ZrZn<sub>12</sub>Cu<sub>4</sub>Ru<sub>3</sub> (space group P4<sub>2</sub>/mmc) / ML-r2SCAN / DOS at the Fermi level 0.333 per eV per atom
LaGdY2Te2O4 (space group P-42m), at 300 K / ML-r2SCAN / lattice thermal conductivity of a polycrystal with 100 nm grains 3.30 W/m·K